Machine-learning estimates, not calculations

Calculations on Cmcm YSi(010) on a C2/m Ni3Sn4(20-1) substrate with ML-predicted r2SCAN+rVV10 yield a work of separation of 2.34 J m⁻². Calculations on R32 Ni3S2(10-11) on a P2_1/m HfTe3(001) substrate with ML-predicted r2SCAN+rVV10 yield a work of separation of 0.74 J m⁻². Calculations on W(110) on HfSi(210) (FeB structure) with ML-predicted r2SCAN+rVV10 (remark: this method has passed no lab check, and failed one on pairs that react) yield a work of separation of 4.26 J m⁻². Calculations on Sn(100) on Bi2O3(010) (bismite structure) with ML-predicted r2SCAN+rVV10 (remark: this method failed a lab check: a work of adhesion's change between two substrates) yield a work of separation of 0.57 J m⁻².